## Zr8SnSi7 [P-1]
ML-r2SCAN, quasi-harmonic to first order results
average linear CTE at 300 K (r2SCAN): 7.9 ppm/°C